Estimates from a network trained on simulations (not calculations)

With ML-HSE06 on a learned potential's paths, we obtain for Sr$_{\mathrm{i}}$ diffusion in Sr$_{6}$PbO$_{8}$ in Fm$\bar{3}$m (ion charge: 2, path: the easiest) a migration barrier of 2.42 eV. With ML-r2SCAN meta-GGA, we obtain for BeZnS$_{2}$ in Cm a bulk modulus of 86 GPa. Calculations on SrAsSe3 in P1 with ML-r²SCAN+rVV10 yield a bulk modulus of 25.0 GPa. Calculations on the B-ended aluminium diboride-type NbB$_{2}$(0001)–Al(111) interface with ML-r²SCAN+rVV10 (remark: this method failed a lab check) yield a work of separation of 2.72 J/m². With ML-r2SCAN meta-GGA, we obtain for SrCa2Sn3Pd2Pt4 in Cmce a bulk modulus of 101 GPa. Calculations on a (010)-oriented surface of Ce$_{2}$Mg$_{2}$Sn in Cmmm with ML-r2SCAN meta-GGA yield a work function of 3.30 eV. Calculations on Be3Tc2O7 in I4/mmm with ML-HSE06 hybrid DFT yield an estimated band gap of 2.63 eV. Calculations on the Au(100)/NaO(10$\bar{1}$0) contact with ML-r²SCAN+rVV10 with HSE06 band edges (remark: this method failed a lab check) yield an electron barrier of 2.34 eV.